CaSnV<sub>2</sub>O<sub>8</sub> [I-4m2], vanadium antisite on the Sn site | ML-hybrid DFT (HSE06) (remark: further charges may be stable) | (0/−) defect level above the top of the valence band 2.6 eV
ScZr<sub>2</sub>Ru<sub>3</sub> [R3] | ML-DFT (r2SCAN) | shear modulus 81 GPa
amorphous germanium-arsenic-selenium (23 at.% Ge, 27 at.% As and 50 at.% Se) | ML-r2SCAN+rVV10 (remark: a learned potential made the glass) | formation energy -0.1 eV/atom
P63/mmc Zr(0001) on P21/c SrNb2O6(011) | ML-r2SCAN+rVV10 (remark: this method failed a lab check) | ideal work of separation (W<sub>sep</sub>) 2.1 J m⁻²
interface between a-Si<sub>0.8</sub>Ga<sub>0.2</sub>O<sub>1.9</sub> and ML molybdenum diselenide | ML-r2SCAN with hybrid band edges (remark: a learned potential made the glass; this method failed a lab check) | conduction-band offset ΔE<sub>c</sub> (Si<sub>0.8</sub>Ga<sub>0.2</sub>O<sub>1.9</sub> relative to MoSe<sub>2</sub>) 1.7 eV
NaIn5S8 [F-43m], In on S's site | ML-r2SCAN with HSE06 band edges (remark: further charges may be stable) | (+/0) defect level above the top of the valence band 1.4 eV
Zr3Al on amorphous HfO2 with 2 O/nm² between them | ML-DFT (r2SCAN) (remark: a learned potential made the glass) | work per unit area to separate the interface without relaxation 3.6 J m⁻²
triphosphorus pentanitride (P<sub>3</sub>N<sub>5</sub>) [Pna2<sub>1</sub>] | ML-DFT (r2SCAN) | electronic part of the relative permittivity at the r²SCAN level 4.0